Rough figures, taken from calculations and perturbed at random

{"compound": "SiC", "system": "Cl in interstitial configuration with charge -1, 3C", "method": "approximate HSE06", "remark": "At the lowest form or the saddle a carrier is only weakly bound, and spreads over much of the supercell", "migration barrier (in all three dimensions) [eV]": 2.19}